| crystal | space group | functional | bulk modulus [GPa] |
|---|---|---|---|
| monoclinic Hf₇B₁₀Rh₂ | P2₁/m, #11 | ML-GGA-PBEsol | 236 |
| trigonal Y₆AgTe₃Se₂ | P3̄m1, #164 | ML-r²SCAN+rVV10 | 70 |
| orthorhombic Ta₆Mo₅Mg | Immm, #71 | ML-r2SCAN meta-GGA | 207 |
| orthorhombic MgCu₅Zn₇ | Imm2, #44 | ML-r2SCAN meta-GGA | 111 |
| HfZnP | P21/m | ML-r²SCAN+rVV10 | 125 |
| orthorhombic CuHf₂Ge₂Se₆ | Pmn2₁, #31 | ML-r2SCAN meta-GGA | 34 |
| orthorhombic Co₄AgAsWO₁₂ | Fddd, #70 | ML-r2SCAN meta-GGA | 125 |
| monoclinic LiInP₂Pb₂S₉ | C2/m, #12 | ML-r²SCAN+rVV10 | 33 |
| Mg2IrCd | Pmmm | ML-r2SCAN meta-GGA | 89 |
| Y4Ni3Al16 | P4/mmm | ML-r2SCAN meta-GGA | 97 |
| NbGe2Se4S2 | R3m | ML-r²SCAN+rVV10 | 36 |
| rhombohedral SrNi₂As | R3̄m, #166 | ML-r2SCAN meta-GGA | 84 |
| monoclinic Ni₃H₆C₃N₁₀O₁₀ | P2₁/c, #14 | ML-r²SCAN+U+rVV10 | 44 |
| orthorhombic Np₅Ge₄Se | Immm, #71 | ML-r2SCAN meta-GGA | 71 |
| K2Li(NH2)3 | P21 | ML-r2SCAN meta-GGA | 18 |
| Cs2Fe(SeO4)2·6H2O | P21/c | ML-r2SCAN meta-GGA | 24 |